These calculated values have been blurred a little, so none is exact.

[approximate r²SCAN+rVV10 with HSE06 band edges] The valence band offset (HfO2 relative to GeAsSe) for Fm-3m HfO2(110) on Pnna GeAsSe(001) is about -0.6 eV.
Here the valence band offset (ScNbO4 relative to AgTaF6) for monoclinic ScNbO4(010)/tetragonal AgTaF6(001) is given by approximate r²SCAN+rVV10 with HSE06 band edges as about 0.85 eV.
For reference, the approximate r²SCAN+rVV10 with HSE06 band edges valence band offset (Rb2PtS2 relative to Ca2Ge) for orthorhombic Rb2PtS2(001)/orthorhombic Ca2Ge(001) is about -1.82 eV.
For the valence band offset (Si relative to La2O3) of cubic Si(111)/trigonal La2O3(0001), approximate r²SCAN+rVV10 with HSE06 band edges yields about 3.61 eV.
In the case of hexagonal CaIn2P2(0001)/cubic CeO2(111), the valence band offset (CaIn2P2 relative to CeO2) from approximate r²SCAN+rVV10 with HSE06 band edges is about 2.21 eV.
If approximate r²SCAN+rVV10 with HSE06 band edges is used for cubic PbTe(100)/cubic CaS(100), the resulting valence band offset (PbTe relative to CaS) is about 1.29 eV.
The table lists the approximate r²SCAN+rVV10 with HSE06 band edges valence band offset (TeO3 relative to AlInAs2) for R-3c TeO3(11-20) on P-4m2 AlInAs2(100) [zincblende (110)] as about -2.74 eV.
